Estimates, from a fitted model

Columns: ML-estimated band gap [electron-volts]; ML-estimated average volume per atom [Å³]; ML-estimated hardness [GPa]
Rh0.95Ce0.05I3 | 1.2, 33, 1.53
GaAs0.53P0.47 [F-43m] | 2.0, 21, 7.9
Pr2Hg0.05O2.95 | 4.1, 16.0, 6.2
Ga0.5Ge1.27Li0.5N3Zn0.73 | 3.3, 11.4, 13.1
TmAgTe1.8Se0.2 | 1.1, 28, 1.59
BeGeAs2 | 1.4, 19.6, 8.7
HoV2BiO8 | 2.6, 13.7, 5.3
Ba0.06Zn2.94B2S6 | 3.3, 19.5, 3.64